Every entry in this file is a machine-learned estimate of what the listed functional would return, not a calculated or measured result. Some random noise has been added.

With the ML-r2SCAN+rVV10 functional, the relaxed work of separation (cost per unit area of detaching the film, with the impurity on the more favourable face) for Mg(0001) on FeB-type TiB(210) with 5.1e14 B atoms per square centimetre between them (remark: this method has passed no lab check, and failed one on pairs that react) works out to 2.5 J/m².
Method: ML-r2SCAN; property: interface segregation energy; structure: substitutional N on the Ge site at the interface of Ni2B on Ge(111) (remark: an idealized interface); value: -1.0 eV.
For reference, the ML-HSE06 neutral-pair binding energy for a single Sn atom replacing Te immediately neighbouring an added Na atom on top of the layer in monolayer MoTe2 is 1.8 eV.
If ML-r2SCAN is used for the Cu(111)/Ta-ended tungsten carbide-type TaN(0001) stack with 5.8e14 F atoms per square centimetre between the layers (remark: not checked against measurements), the resulting work of adhesion (energy per area to part the interface into relaxed surfaces, leaving the impurity where the energy is lower) is 1.4 J/m2.
In this work, the binding energy (neutral pair relative to its separate neutral parts, positive if bound) for one Be atom in place of a host Si atom paired with Ca substituting for Si at nearest-neighbour distance in SiGe at the ML-HSE06 level is 1.05 eV.
For the total neutral-cluster binding energy for the vacancy-dopant cluster N3SbV in Si (Fd-3m), the ML-HSE06 value is about 9.3 eV.
With the ML-r2SCAN functional, the best-site segregation energy (interface minus semiconductor interior) for the Cu (fcc)/Si(111) heterointerface hosting Te occupying one Si site (remark: an idealized interface) works out to about -1.4 eV.
